Output of a DFT surrogate for materials that may not exist (not first-principles results)

ML-r2SCAN gives the (010) surface of MgSc2O4 (Cmc21) an ionization potential of 6.59 eV.
ML-r2SCAN+rVV10 predicts that the (100) surface of FrTiPo2 (C2/c) has an ionization potential of 3.49 eV.
ML-r2SCAN gives BrNa(100) (Pm-3m) an ionization potential of 6.49 eV.
ML-r2SCAN predicts that B$_3$BeNaO$_6$(110) (C222$_1$) has an ionization potential of 6.42 eV.